CuCdPbS3 [Cm]; ML-DFT-r2SCAN; slope of Eg versus pressure: -13 meV/GPa
MgSrP2O7 [C2/m]; ML-DFT-r2SCAN; slope of Eg versus pressure: 63 meV/GPa
Pb3ZnO7 [R-3]; ML-r2SCAN+U; slope of Eg versus pressure: 14 meV/GPa
HfNa2Se3 [C2/m]; ML-DFT-r2SCAN; slope of Eg versus pressure: -40 meV/GPa
Cu2O3 [R-3]; ML-DFT-r2SCAN; slope of Eg versus pressure: 4 meV/GPa
La3CrS6 [Pnnm]; ML-DFT-r2SCAN; slope of Eg versus pressure: -37 meV/GPa
NaRb2CoO2 [I4/mmm]; ML-DFT-r2SCAN; slope of Eg versus pressure: 31 meV/GPa
Cd2InYO6 [P21/c]; ML-DFT-r2SCAN; slope of Eg versus pressure: 19 meV/GPa
AgAsO3 [Fd-3m]; ML-DFT-r2SCAN; slope of Eg versus pressure: 34 meV/GPa
MoSi2O7 [Cc]; ML-r2SCAN+U; slope of Eg versus pressure: 4 meV/GPa
In7AsP6 [I-4m2]; ML-r2SCAN+rVV10; slope of Eg versus pressure: 86 meV/GPa
BaAg2GeTeS3 [P63/mmc]; ML-r2SCAN+rVV10; slope of Eg versus pressure: 7 meV/GPa
Mg3Mn3TeWO9 [P-31m]; ML-r2SCAN+U; slope of Eg versus pressure: -19 meV/GPa
Zn3Ta2Ca3Se6Br4O2 [Cm]; ML-DFT-r2SCAN; slope of Eg versus pressure: -13 meV/GPa
Nb3SCl7 [P-3m1]; ML-r2SCAN+rVV10; slope of Eg versus pressure: -10 meV/GPa
ZrBaF6 [Fm-3m]; ML-DFT-r2SCAN; slope of Eg versus pressure: 61 meV/GPa
Mo2MnO5 [Pbcn]; ML-r2SCAN+U; slope of Eg versus pressure: -17 meV/GPa
Sc3BiTe6 [R3m]; ML-r2SCAN+rVV10; slope of Eg versus pressure: -96 meV/GPa
C17H21NO [P-1]; ML-DFT-r2SCAN; slope of Eg versus pressure: -71 meV/GPa
SnIn2MgP4 [I-42m]; ML-r2SCAN+rVV10; slope of Eg versus pressure: 88 meV/GPa
Mg5Sr15Sb12 [P21]; ML-r2SCAN+rVV10; slope of Eg versus pressure: -26 meV/GPa
MgMn3O4 [Cmmm]; ML-DFT-r2SCAN; slope of Eg versus pressure: 21 meV/GPa
C9H11ClAu2O [P-1]; ML-r2SCAN+rVV10; slope of Eg versus pressure: -132 meV/GPa
C10H8MnN14 [P-1]; ML-r2SCAN+rVV10; slope of Eg versus pressure: -71 meV/GPa